Learned estimates of DFT results for real and hypothetical materials (not simulated directly)

When orthorhombic Zr5Nb24Zn14In2Fe35 (Pmc21, #26) is calculated with ML-DFT-r2SCAN, the magnetization is 0.00 T.
We ran ML-DFT-r2SCAN on triclinic Sn2MoO5 (tin molybdenum oxide) (P1, #1) and found that its magnetization is 0.01 T.
When monoclinic Co2Cd3Sb4 (cobalt cadmium antimonide) (P21, #4) is calculated with ML-r2SCAN+rVV10, the magnetization is 0.01 T.
We ran ML-DFT-r2SCAN on tetragonal Fe5B (iron boride) (I4/mmm, #139) and found that its magnetization is 2.24 T.